These calculated values have been blurred a little, so none is exact.

For the H–F complex (H_i–F_i) in monoclinic zirconia (remark: F_i–H_i can rearrange into a lower defect; the host may rearrange around F_i(0); F_i can rearrange into a lower defect), approximate HSE06 hybrid DFT gives the complex binding energy for (F_i-H_i)⁺ from F_i⁰ + H_i⁺ (positive means attraction) as 0.76 eV.
When an interfacial N_Ge or N_Si defect in the Si0.75Ge0.25/Si(001) heterostructure (incorporated dose: 1.69x10^14 at/cm2) (remark: another sort of site lies lower; the alloy is an ordered stand-in; a nearly equal site gives another shift) is treated with approximate HSE06 hybrid DFT, the E(solute at interface) − E(solute in bulk Si0.75Ge0.25) is about -0.1 eV.
Within the approximate HSE06 hybrid DFT approximation, the metastable transition level ε(+/0) measured down from the CBM for Cl on O's site next to Mg on Zr's site in monoclinic ZrO2 (P21/c) (remark: the host may rearrange around Cl_O–Mg_Zr(+1)) takes the value about 3.29 eV.
Method: approximate r2SCAN meta-GGA; property: transition level ε(-/2-) measured from the VBM; structure: the Mg–Ge complex (Mg_C–Ge_C) in carbon (Fd-3m); value: 4.36 eV.
Estimated transition level ε(0/-) measured from the VBM for N on O's site next to Ti on Mg's site in MgO (Fm-3m) (approximate PBE0): 6.65 eV.
In the case of Nb migration by the vacancy mechanism in Cu (Fm-3m, fcc, on Cu's site, paired with a vacancy of Cu), the Qd from approximate r2SCAN meta-GGA is about 1.75 eV.
Approximate r2SCAN meta-GGA | a silicon–nitrogen divacancy (Va_Si–Va_N) in beta-silicon nitride | transition level ε(+/0) measured from the VBM | 0.5 eV
According to approximate HSE06 hybrid DFT, the complex binding energy for neutral pair from neutral constituents (positive means attraction) for C on N's site next to Ti on Si's site in β-Si3N4 (P63/m) equals -1.01 eV.
The segregation energy per defect that approximate HSE06 (Ansatz, on a learned potential's structure, mesh ang: 32) assigns to a Σ27(115) iridium grain boundary (second variant) with hydrogen replacing the host atom at the small-volume site is about -0.4 eV.
